{"formula": "orthorhombic Al2CoU", "sg": "Cmcm", "xc": "ML-r²SCAN, quasi-harmonic to first order", "direction-averaged linear expansion coefficient α_L(300 K) computed with the r2SCAN functional [×10⁻⁶ K⁻¹]": 10}
{"formula": "hexagonal VHf3C2", "sg": "P6_3/mmc", "xc": "ML-r²SCAN", "direction-averaged coefficient of linear thermal expansion (CLTE) at 300 K [×10⁻⁶ K⁻¹]": 6}
{"formula": "V2C", "sg": "Pbcn", "xc": "ML-r²SCAN", "direction-averaged coefficient of linear thermal expansion (CLTE) at 300 K [×10⁻⁶ K⁻¹]": 5}
{"formula": "Cu5Ge3", "sg": "P63/mcm", "xc": "ML-r²SCAN", "direction-averaged coefficient of linear thermal expansion (CLTE) at 300 K [×10⁻⁶ K⁻¹]": 20}
{"formula": "Co3B", "sg": "Pm-3m", "xc": "ML-r²SCAN", "direction-averaged coefficient of linear thermal expansion (CLTE) at 300 K [×10⁻⁶ K⁻¹]": 11}
{"formula": "C-type Nd2O3", "xc": "ML-r²SCAN+U", "direction-averaged coefficient of linear thermal expansion (CLTE) at 300 K [×10⁻⁶ K⁻¹]": 7}
{"formula": "monoclinic MoLa2O6", "sg": "C2/c", "xc": "ML-r²SCAN", "direction-averaged coefficient of linear thermal expansion (CLTE) at 300 K [×10⁻⁶ K⁻¹]": 11}
{"formula": "SmAcBe2O5", "sg": "C2", "xc": "ML-r²SCAN, quasi-harmonic to first order", "direction-averaged linear expansion coefficient α_L(300 K) computed with the r2SCAN functional [×10⁻⁶ K⁻¹]": 11}